1. Na2NbAt6 (space group R-3): ML-r2SCAN+rVV10 CBM effective mass 2.1 m₀
2. Ag2ZrSe3 (space group P1), interstitial H: ML-r2SCAN+rVV10 with HSE06 band edges (remark: further charges may be stable) charge-state transition level (0/+) referenced to the VBM 1.0 eV
3. Dy<sub>2</sub>O<sub>3</sub>(110) [Ia-3] grown on Cu<sub>3</sub>TaSe<sub>4</sub>(110) [P-43m]: ML-r2SCAN+rVV10 with HSE06 band edges (remark: 4f levels left out) E<sub>v</sub>(film) - E<sub>v</sub>(substrate) -1.8 eV
4. MgB<sub>9</sub>N(0001) [R-3m] grown on La(0001) [P6<sub>3</sub>/mmc]: ML-r2SCAN+rVV10 (remark: this method failed a lab check) work of separation 3.1 J m-2
5. Hf<sub>3</sub>Mo/a-Al<sub>2</sub>O<sub>3</sub> gate stack: ML-r2SCAN (remark: a learned potential made the glass) rigid work of separation 3.7 J m-2
6. Ge(111) covered by PdIn: ML-r2SCAN with HSE06 band edges (remark: this method failed a lab check) n-SBH 0.7 eV
7. (1 0 1) monoclinic Ba<sub>5</sub>SeS<sub>4</sub> surface (space group C2/m, monoclinic), from the bulk band edges: ML-HSE06 IP 4.9 eV
8. monoclinic C<sub>11</sub>H<sub>20</sub>N<sub>2</sub>O (space group P2<sub>1</sub>, monoclinic): ML-r2SCAN+rVV10 CBM effective mass 5 m₀
9. cubic Zr<sub>4</sub>PdAl<sub>12</sub> (space group Im-3m, cubic): ML-r2SCAN predicted energy gap 0.0 eV
10. triclinic Sr<sub>3</sub>TaGa<sub>4</sub>Bi<sub>3</sub>O<sub>16</sub> (space group P-1, triclinic): ML-HSE06 optical dielectric constant 3.7
11. B-type pentoxide-structured Nb<sub>2</sub>O<sub>5</sub>(110)/TiAl(101) interface: ML-r2SCAN+rVV10 (remark: this method failed a lab check) work of separation 2.1 J m-2
12. orthorhombic GdB<sub>3</sub>O<sub>6</sub> (space group Pca2<sub>1</sub>, orthorhombic), neutral B-site vacancy (VB), B-rich chemical potentials: ML-r2SCAN defect formation enthalpy ΔH<sub>f</sub> 9.3 eV